crystal	symmetry	functional	result
La6BiPu3Te2	C2/m	ML-r2SCAN+rVV10	largest principal value of ω$_{p}$ 1.3 eV
CsRbZn$_{2}$F$_{6}$	I222, no. 23	ML-r2SCAN with spin–orbit coupling	conduction band spin-splitting energy 0 meV